Estimates from a network trained on simulations for known or invented materials (not first-principles results).

When Y4Mg3Mn2 (P2/m) is calculated with ML-r2SCAN, the shear modulus is 23.9 GPa.
When NbAlBWO8 (P1) is calculated with ML-r2SCAN+U, the shear modulus is 124 GPa.
When CaMg2S3 (I4/mmm) is calculated with ML-r2SCAN+rVV10, the shear modulus is 51 GPa.
We ran ML-r2SCAN on SrCaLaBiO6 (Pc) and found that its shear modulus is 58 GPa.